Estimated by a model fitted to DFT

cubic GaAs, complex formed by interstitial gallium and an interstitial vanadium atom | ML-DFT-HSE06 (remark: shallow levels aren't counted) | transition level below conduction band (+1/0): 0.13 eV
wurtzite ZnO, nearest-neighbor pair of zinc in place of one oxygen atom and substitutional selenium on the oxygen sublattice | ML-HSE06 (remark: shallow levels aren't counted) | ε(+4/+2) above the valence band maximum: 0.87 eV
4H-SiC, I_C + V_C complex, q = -1 | ML-HSE06 | migration energy: 4.42 eV
zinc-blende InP, Ga_P-Si_In pair | ML-predicted HSE06 (remark: shallow levels aren't counted) | +1/0 level relative to the VBM: 0.56 eV
monoclinic ZrO2, B_Zr-Cl_O complex | estimated HSE06 | neutral complex dissociation energy: 5.93 eV
cuprite Cu2O, Sr_Cu substitution beside a Cl_O substitution | ML-estimated HSE06 | association energy for Cl_O(+1) + Sr_Cu(+1) → Cl_O–Sr_Cu(+2): -0.26 eV
β-Ga2O3, In occupying one Ga site in the first coordination shell of Mo at a site normally held by Ga | estimated HSE06 | binding energy with the Fermi level at the conduction band's bottom: 0 eV
quartz (SiO2) [P3221], Li_i-Li_i pair | ML-HSE06 | charge-neutral pair binding energy: 3.75 eV
rutile TiO2 [P42/mnm], C on the Ti sublattice with one F atom in place of a host O atom as its nearest neighbour | ML-estimated HSE06 (remark: shallow levels aren't counted) | transition level below conduction band (+1/0): 0.34 eV
crystalline InGaZnO4, with Ga and Zn ordered in rows, Al_Zn-Si_In complex | surrogate HSE06 | fixed-charge binding energy (q = +2): -0.19 eV
litharge-type SnO, Na on Sn's site next to interstitial Li | ML-predicted HSE06 | binding energy of the complex formed via Na_Sn(-1) + Li_i(+1) → Na_Sn–Li_i(0): 0.4 eV
corundum (Al2O3), substitutional W on the Al site paired with a vacancy left by a missing O atom at nearest-neighbour distance | surrogate HSE06 (remark: shallow levels aren't counted) | depth of the +5/+4 level below the CBM: 6.56 eV